Formula	Functional	Grain boundary segregation free energy [eV]
Ba in Ta at 600 K	ML-r2SCAN meta-GGA	-1.69
Ga in Au at 400 K	ML-r2SCAN meta-GGA	-0.29
O impurity in Mo at T = 600 K	ML-r2SCAN meta-GGA	-2.68
I solute in hcp Co at 900 K	ML-r2SCAN meta-GGA	-1.13
V impurity in Ni at T = 400 K	ML-r2SCAN meta-GGA	-0.20
Mg impurity in Ag at T = 600 K	ML-r2SCAN meta-GGA	-0.14
O in Ag at 600 K	ML-r2SCAN meta-GGA	-0.36
Na in Mo at 600 K	ML-r2SCAN meta-GGA	-1.15
Ru impurity in Ni at T = 700 K	ML-r2SCAN meta-GGA	-0.23
Se impurity in Co at T = 650 K	ML-r2SCAN meta-GGA	-0.78
P impurity in Al at T = 750 K	ML-r2SCAN meta-GGA	-0.57
B impurity in Pd at T = 600 K	ML-r2SCAN meta-GGA	-0.33
La impurity in Pt at T = 450 K	ML-r2SCAN meta-GGA	-1.42
Ta impurity in Rh at T = 500 K	ML-r2SCAN meta-GGA	-0.19
O impurity in Ru at T = 450 K	ML-r2SCAN meta-GGA	-1.49